Estimated by a model fitted to DFT

Formula & Method & Work of separation [J/m^2] \\
\hline
trigonal Er2O2Se(0001)/tetragonal ZrO2(101) interface & ML-predicted r²SCAN+rVV10 & 2.32 \\
cubic FeNi3(100)/tetragonal HfH2(112) interface & ML-predicted r²SCAN+rVV10 & 3.5 \\